Estimated by a model fitted to DFT

[ML-predicted r2SCAN+rVV10] Ba2BiSbO6 (10-11) (R-3) on top of MoTe2 (0001) (P6_3/mmc): work of separation per unit area = 0.29 J/m²
[ML-predicted r2SCAN+rVV10] Pt (100) (Fm-3m) on top of BP (100) (F-43m) (remark: this method failed a lab check: work of separation): work of separation per unit area = 4.72 J/m²